Learned estimates of DFT results for possibly hypothetical materials (not first-principles results).

When Sr₃NbP₄ (Pnma) is calculated with ML-r²SCAN+rVV10, the max. plasma freq. is 2.4 eV.
When Ca₅In₂Bi (I4/mcm) is calculated with ML-r2SCAN meta-GGA, the D(EF) with spin-orbit interaction is 0.54 per eV per atom.
We ran ML-r²SCAN+rVV10 with HSE06 band edges on a monoclinic LaTaO₄(001)/cubic ZnGa₂O₄(100) stack and found that its conduction band offset Ec(LaTaO₄) − Ec(ZnGa₂O₄) is 1.2 eV.
We ran ML-HSE06 hybrid DFT on BaYAl2Sn2O6 (I4/mmm) and found that its predicted fundamental gap including spin–orbit effects is 0.0 eV.
We ran ML-r2SCAN meta-GGA on PtSnSb2 (P-1) and found that its spectral position of the reflectivity minimum is 577 nm.
We ran ML-r²SCAN+rVV10 on Zn₄Al₂Te₅ (I4₁/amd) and found that its smallest eigenvalue of the unscreened plasma frequency tensor is 1.0 eV.
We ran ML-r²SCAN+rVV10 on Ba₃Y₂Ge₄TeSe₄ (R3̄m) and found that its SOC-corrected formation energy is -1.5 eV per atom.
We ran ML-r²SCAN+U on potassium hexafluorocobaltate(III) (K₃CoF₆) (R3) and found that its hole DOS effective mass is 35 m0.
We ran ML-r2SCAN meta-GGA on Sm₂Zr₃Ge₄ (P2₁/c) and found that its best-axis ρλ is 26 ×10⁻¹⁶ Ω m².
When Mg2Cr2HgO8 (C2) is calculated with ML-r²SCAN+U shifted to the HSE06 gap, the birefringence value (Δn) at λ = 589 nm is 0.3.
We ran ML-r2SCAN meta-GGA on La₂V₂Co₅IrO₆ (R3) and found that its phonon contribution to the Helmholtz free energy (T = 1000 K) is -293 meV atom⁻¹.
When the tetragonal Hf₅Te₄(100)/cubic PbSe(110) contact is calculated with ML-r²SCAN+rVV10 with HSE06 band edges (remark: this method failed a lab check), the EF − Ev at the interface is 0.7 eV.
When ZnGaAl4 (P21/m) is calculated with ML-r2SCAN meta-GGA, the L* is 96.
When W₄SiB (P4/mcc) is calculated with ML-r2SCAN meta-GGA, the root-mean-square Fermi velocity is 5.1 ×10⁵ m/s.
We ran ML-r²SCAN+U on Sr₂VO₃ (Immm) (T = 300 K) and found that its lattice thermal conductivity at a grain size of 100 nm is 6 W/(m·K).
We ran ML-r2SCAN meta-GGA on Mn5Ir (P3112) and found that its second-order elastic constant C44 is 80 GPa.